Throughout this document, values are a machine-learned model's estimates of what the named functional would produce, not calculations or measurements. Some random noise has been added.

This section concerns NbC on Si(001) with Na at an interstitial site at the interface (remark: an idealized interface), whose dopant segregation energy (positive if the dopant prefers the semiconductor interior to every interface site) in estimated DFT (r2SCAN) is -0.9 eV.
If estimated hybrid DFT (HSE06) is used for interstitial copper adjacent to interstitial sulfur (Cu(i)–S(i)) in zinc blende GeSi (F-43m, #216, ordered alloy structure), the resulting pair binding energy (positive = bound) for neutral pair from neutral constituents is 0.94 eV.
The predicted E$_{bind}$ (positive = bound) for neutral pair from neutral constituents for the Hf$_\text{Si}$–Te$_\text{O}$ complex in sinoite (Si$_{2}$N$_{2}$O), using estimated hybrid DFT (HSE06), is about -0.3 eV.
Going by estimated DFT (r2SCAN), the relaxed separation work for the Ag(111)/rock salt-type TaN(001) stack with O at a dose of 1.2e15 cm^-2 between the layers (remark: not checked against measurements) should be about 0.23 J m⁻².
Based on estimated r2SCAN+rVV10, the interfacial work of separation (both surfaces relaxed, impurity retained by the one that binds it more strongly) for Zn(0001) in contact with YF3(010) across an interface containing S impurities at 3.6e14 cm⁻² (remark: this method failed a lab check: a work of adhesion's change between two substrates) is estimated at 0.3 J m⁻².
Density functional theory with estimated DFT (r2SCAN) puts the dopant segregation energy (positive if the dopant prefers the semiconductor interior to every interface site) for interstitial Au at the interface of SnO2 on Si(001) (remark: an idealized interface; a learned potential made the glass) at -1.4 eV.
For reference, the estimated r2SCAN+rVV10 work of separation for Pb(111) on La2SiO5(100) with 4.8 atoms of O per square nanometre between them (remark: this method failed a lab check: a work of adhesion's change between two substrates) is about 1.1 J m⁻².
Estimated r2SCAN+rVV10 predicts the work of separation (relaxed, with the impurity staying on whichever surface gives the lower energy) for Cr(110) on VSi-ended V3Si(001) with B at an areal density of 3.1 nm^-2 where the two meet (remark: this method has passed no lab check, and failed one on pairs that react) to be 4.5 J m⁻².
With exchange and correlation described by estimated hybrid DFT (HSE06), the binding energy (positive if they attract) (between neutral defects) for the Se(Ge)-Se(Ge) complex in germanium is 1.86 eV.
If estimated hybrid DFT (HSE06) is used for the vacancy-titanium pair (Va_Si–Ti_Si) in diamond cubic Si, the resulting E_bind (neutral defects, energy cost of separating the pair) is about 3.2 eV.
In this work, the binding energy (positive if they attract) (between neutral defects) for Sb on O's site next to interstitial Sc in Cu2O (Pn-3m) at the estimated hybrid DFT (HSE06) level is about 1.1 eV.
The predicted interstitial detachment energy (cost of moving the added interstitial far from the cluster, all species neutral) for Ge (germanium) containing a single N interstitial attached to the dopant-decorated vacancy Mg2V, using estimated hybrid DFT (HSE06), is 4.3 eV.
The estimated hybrid DFT (HSE06) value of the binding energy Eb (neutral defects, isolated defects minus complex) for a Pd interstitial defect next to a Ti interstitial defect in baddeleyite (zirconium dioxide) is 0.7 eV.
When a vacancy of Te next to Ni on Cd's site in zinc-blende CdTe (F-43m) is treated with estimated hybrid DFT (HSE06), the pair binding energy (neutral pair from neutral constituents, positive means attraction) is 0.75 eV.
